BaLa₂SiO₆ (space group P1, No. 1) by ML-r²SCAN → mean electron effective mass 1.96 electron masses
Tb(SO3)F (space group P21/m) by ML-r²SCAN → mean electron effective mass 1.72 electron masses
In₃Ni₃Ag₄F₁₇ (space group Pm-3m, No. 221) by ML-r2SCAN+U → mean electron effective mass 0.49 electron masses
Zn2HfWO6 (space group R3) by ML-r2SCAN+U → mean electron effective mass 1.49 electron masses
Sr₄Cu₃TiO₉ (space group Pm-3n, No. 223) by ML-r²SCAN → mean electron effective mass 1.08 electron masses
RbSrYBe₂F₁₀ (space group Pnma, No. 62) by ML-r²SCAN → mean electron effective mass 0.60 electron masses
K₅Li₃Ge₃TeSe₇ (space group P-1, No. 2) by ML-r2SCAN+rVV10 → mean electron effective mass 1.00 electron masses
K₂CaCd₂Te₄ (space group C2/m, No. 12) by ML-r2SCAN+rVV10 → mean electron effective mass 0.30 electron masses
CuZnGaS3 (space group C2221) by ML-r²SCAN → mean electron effective mass 0.198 electron masses
Ba₄CoMn₂O₉ (space group R-3c, No. 167) by ML-r2SCAN+U → mean electron effective mass 13.5 electron masses
Cs₂(NO₃)(N₃) (space group Pmc2₁, No. 26) by ML-r2SCAN+rVV10 → mean electron effective mass 13.4 electron masses
K₃Na₃Ca₄Ta₂Se₁₂ (space group P-1, No. 2) by ML-r2SCAN+rVV10 → mean electron effective mass 2.17 electron masses
Mg₁₂Ti₃ReSn₃O₂₆ (space group P-1, No. 2) by ML-r²SCAN → mean electron effective mass 8.7 electron masses
C₄H₁₀LiO₂PSe₂ (space group Iba2, No. 45) by ML-r2SCAN+rVV10 → mean electron effective mass 1.68 electron masses
SrTiSiO₅ (space group C2/c, No. 15) by ML-r²SCAN → mean electron effective mass 1.85 electron masses
K₃Ca₂Cu₃P₇Au (space group C2/c, No. 15) by ML-r²SCAN → mean electron effective mass 0.55 electron masses
K₃HoGa₂Si₃O₁₂ (space group Pmn2₁, No. 31) by ML-r²SCAN → mean electron effective mass 0.49 electron masses
Zr₇TcO₁₆ (space group P1, No. 1) by ML-r²SCAN → mean electron effective mass 16.9 electron masses
ZrTaMoO₆ (space group Pnma, No. 62) by ML-r2SCAN+U → mean electron effective mass 1.58 electron masses
BaCaMgWO₆ (space group P1, No. 1) by ML-r2SCAN, without spin-orbit coupling, over all directions → mean electron effective mass 1.83 electron masses
Al₃Sb₂Se₃S₃ (space group Pm, No. 6), carriers: electrons by ML-HSE06 with spin-orbit coupling where it matters, over all directions → mean electron effective mass 0.59 electron masses
NaPaAs2 (space group R-3m) by ML-r2SCAN+rVV10 → mean electron effective mass 7.4 electron masses
CaY4Ag6S10 (space group P-1) by ML-r²SCAN → mean electron effective mass 0.53 electron masses
LaCdIn₃SeS₆ (space group Pnma, No. 62) by ML-r2SCAN+rVV10 → mean electron effective mass 0.248 electron masses
Ca₂ZrZnO₅ (space group P4₂/mnm, No. 136) by ML-r²SCAN → mean electron effective mass 0.61 electron masses
K₂LiI₃ (space group Pnma, No. 62) by ML-r2SCAN+rVV10 → mean electron effective mass 0.34 electron masses
Sn₄GePI (space group Fdd2, No. 43) by ML-r²SCAN → mean electron effective mass 0.246 electron masses
C₁₀Cl₉F₃N₂O (space group P2₁, No. 4) by ML-r2SCAN+rVV10 → mean electron effective mass 6.9 electron masses
Na2GdMoO4(AsO4) (space group Ibca) by ML-r²SCAN → mean electron effective mass 4.0 electron masses
Mg₂CrWO₆ (space group P2₁/c, No. 14) by ML-r2SCAN+U → mean electron effective mass 1.37 electron masses
YPSe₂S₂ (space group P-1, No. 2) by ML-r2SCAN+rVV10 → mean electron effective mass 0.91 electron masses
KRbNa₂GePbO₆ (space group C2/m, No. 12) by ML-r²SCAN → mean electron effective mass 0.51 electron masses